Estimated by a model fitted to DFT

InGaZnO4 in P2/m, Se_O-Ti_Ga complex, an ordered alloy
functional: ML-estimated HSE06
reaction energy gain for Se_O(0) + Ti_Ga(+1) → Se_O–Ti_Ga(+1): -0.11 eV

polar orthorhombic HfO2, 1NN complex of Ta at a site normally held by Hf with substitutional Sn on the Hf site
functional: ML-predicted HSE06
remark: shallow levels aren't counted
transition level above valence band (-2/-3): 5.44 eV

ZB InP, single Te atom replacing P and substitutional C on the P site on neighbouring sites
functional: ML-HSE06
charge-neutral pair binding energy: 1.73 eV

α-Al2O3, one Ti atom in place of a host Al atom paired with Sn at a site normally held by Al at nearest-neighbour distance
functional: ML-HSE06
remark: shallow levels aren't counted
ε(+2/+1) referenced to the valence band edge: 3.58 eV

NiSi in Pnma, substitutional Al on the Si sublattice diffusing with a Si vacancy, orthorhombic
functional: ML-predicted r2SCAN
energy barrier for diffusion (excluding formation): 1.67 eV

SiC, Hf(i) carrying total charge +2, 4H
functional: surrogate HSE06
rate-limiting migration barrier: 2.37 eV

zinc-blende GaAs in F-43m, K_Ga-Nb_Ga pair
functional: surrogate HSE06
fixed-charge binding energy (q = +1): 0.79 eV

β-Ga2O3, one Li atom in an interstitial position as a nearest neighbour of a single P atom replacing O
functional: ML-estimated HSE06
binding energy for all-neutral constituents: 2.14 eV

sinoite (disilicon dinitride oxide), interstitial vanadium atom next to an interstitial potassium atom
functional: surrogate HSE06
pair binding energy ((K<sub>i</sub>-vanadium<sub>i</sub>)<sup>•</sup> formed from K<sub>i</sub><sup>•</sup> + vanadium<sub>i</sub><sup>×</sup>, positive if bound): 0.62 eV

wurtzite GaN, Nb in place of one Ga atom paired with a Ni atom at an interstitial site
functional: ML-estimated HSE06
neutral-state association energy: 0.54 eV

zinc-blende ZnS, complex of La substituting for Zn and P replacing a S atom
functional: ML-estimated HSE06
binding energy with the Fermi level at mid-gap: 0.6 eV

α-quartz SiO2, Fe on Si's site next to interstitial Cu
functional: surrogate HSE06
neutral binding energy: 5.8 eV

bulk 2H-MoS2, Hf on Mo's site next to W on Mo's site
functional: ML-predicted HSE06
binding energy (attraction positive) for Hf_Mo(-1) + W_Mo(0) → Hf_Mo–W_Mo(-1): -0.05 eV

rhombohedral LaAlO3, N on interstitial sites, q = +3
functional: surrogate r2SCAN
activation energy for migration: 1.4 eV

α-CaF2, Sc on Ca's site next to Sc on Ca's site
functional: ML-estimated HSE06
binding energy (positive if they attract) (Sc_Ca(-1) + Sc_Ca(0) → Sc_Ca–Sc_Ca(-1)): 0.52 eV

HfSiO4 in I41/amd, complex of a single Cl atom replacing O and the B-on-Si substitution at nearest-neighbour separation
functional: ML-estimated HSE06
remark: shallow levels aren't counted
transition level for +1/0 relative to the VBM: 0.96 eV